Machine-learning estimates, not calculations

With ML-predicted r2SCAN+rVV10, we obtain for In(110) [I4/mmm]/ZrO2(110) [P21/c] (remark: this method failed a lab check: work of separation) a work of separation of 0.74 J/m².
With ML-predicted r2SCAN+rVV10, we obtain for MgO(100) [Fm-3m]/AgCd2GaS4(100) [Pmn21] a work of separation of 0.48 J/m².
Calculations on Re(0001) deposited on Ta-terminated TaN(0001) (ε-TaN type) with ML-predicted r2SCAN+rVV10 (remark: this method has passed no lab check, and failed one on pairs that react) yield a work of separation of 6.02 J/m².
With ML-predicted r2SCAN+rVV10, we obtain for Ti4O5(101) [I4/m]/TaS3(10-1) [P21/m] a work of separation of 2.88 J/m².
With ML-predicted r2SCAN+rVV10, we obtain for Fm-3m LaMg3(100) on Fm-3m BaSe(100) (remark: this method failed a lab check: work of separation) a work of separation of 0.65 J/m².
Calculations on Al3Sc(111) deposited on rhenium diboride-type ReB2(11−20) with ML-predicted r2SCAN+rVV10 (remark: this method has passed no lab check, and failed one on pairs that react) yield a work of separation of 3.89 J/m².
Calculations on Nb2B3(010) [Cmcm]/Ir2P(110) [Fm-3m] with ML-predicted r2SCAN+rVV10 yield a work of separation of 4.58 J/m².
With ML-predicted r2SCAN+rVV10, we obtain for CsCl(100) [Pm-3m]/InGaP2(001) [P-4m2] [zincblende (100)] a work of separation of 0.45 J/m².